According to ML-DFT (r2SCAN), molybdenum containing dissolved palladium at 850 kelvin has a grain boundary segregation free energy of -1.13 eV.
According to ML-DFT (r2SCAN), In in Ta at 800 K has a grain boundary segregation free energy of -0.35 eV.
According to ML-DFT (r2SCAN), scandium in hexagonal close-packed cobalt at 550 K has a grain boundary segregation free energy of -0.72 eV.
According to ML-DFT (r2SCAN), palladium containing dissolved carbon at 450 kelvin has a grain boundary segregation free energy of -0.29 eV.
At the ML-DFT (r2SCAN) level, tantalum containing dissolved oxygen at 550 kelvin shows a grain boundary segregation free energy of -1.39 eV.
According to ML-DFT (r2SCAN), copper containing dissolved chromium at 850 kelvin has a grain boundary segregation free energy of -0.30 eV.
At the ML-DFT (r2SCAN) level, copper containing dissolved calcium at 900 kelvin shows a grain boundary segregation free energy of -1.32 eV.
According to ML-DFT (r2SCAN), titanium containing dissolved scandium at 800 kelvin has a grain boundary segregation free energy of -0.11 eV.
According to ML-DFT (r2SCAN), nickel containing dissolved chromium at 850 kelvin has a grain boundary segregation free energy of -0.18 eV.
According to ML-DFT (r2SCAN), rhodium containing dissolved indium at 750 kelvin has a grain boundary segregation free energy of -0.52 eV.
At the ML-DFT (r2SCAN) level, Ca in Pt at 700 K shows a grain boundary segregation free energy of -0.78 eV.
At the ML-DFT (r2SCAN) level, cobalt containing dissolved titanium at 450 kelvin shows a grain boundary segregation free energy of -0.38 eV.
At the ML-DFT (r2SCAN) level, nickel containing dissolved carbon at 500 kelvin shows a grain boundary segregation free energy of -0.82 eV.
According to ML-DFT (r2SCAN), molybdenum containing dissolved niobium at 400 kelvin has a grain boundary segregation free energy of -0.19 eV.
At the ML-DFT (r2SCAN) level, Hf in W at 700 K shows a grain boundary segregation free energy of -0.64 eV.
At the ML-DFT (r2SCAN) level, B in Al at 750 K shows a grain boundary segregation free energy of -0.77 eV.
At the ML-DFT (r2SCAN) level, Zr in Ag at 900 K shows a grain boundary segregation free energy of -0.12 eV.
According to ML-DFT (r2SCAN), palladium containing dissolved beryllium at 800 kelvin has a grain boundary segregation free energy of -0.52 eV.
At the ML-DFT (r2SCAN) level, aluminum containing dissolved sodium at 700 kelvin shows a grain boundary segregation free energy of -0.77 eV.
According to ML-DFT (r2SCAN), rhodium containing dissolved gallium at 450 kelvin has a grain boundary segregation free energy of -0.33 eV.
At the ML-DFT (r2SCAN) level, ruthenium containing dissolved boron at 450 kelvin shows a grain boundary segregation free energy of -1.70 eV.
According to ML-DFT (r2SCAN), tungsten containing dissolved osmium at 800 kelvin has a grain boundary segregation free energy of -1.20 eV.
At the ML-DFT (r2SCAN) level, aluminum containing dissolved phosphorus at 750 kelvin shows a grain boundary segregation free energy of -0.57 eV.
According to ML-DFT (r2SCAN), Sc in Mo at 400 K has a grain boundary segregation free energy of -0.61 eV.